# Approximate values from a learned model for materials that may not exist (not calculations)

According to ML-r²SCAN, Zr2Ru5InSi2 (P4/mbm) has an energy of cohesion of 6.19 eV/atom.
At the ML-r²SCAN level, B9 Fe1 Mn4 Nb14 (P4/nmm) shows an energy of cohesion of 6.38 eV/atom.